Estimated by a model fitted to DFT

We ran ML-r2SCAN+rVV10 on Pm-3m LaPb3(111) on Fm-3m AgBr(111) (remark: this method failed a lab check: work of separation) and found that its work of separation is 0.9 J/m².
When the Ag (111)/BaTiF6 (10-10) interface is calculated with ML-r2SCAN+rVV10 (remark: this method failed a lab check: work of separation), the work of separation is 0.27 J/m².
We ran ML-r2SCAN+rVV10 on Pm-3m MgAu(111) on Pm-3m PrHg(100) and found that its work of separation is 2.4 J/m².
We ran ML-r2SCAN+rVV10 on the YbIn (100)/Mn2Au (001) interface and found that its work of separation is 2.63 J/m².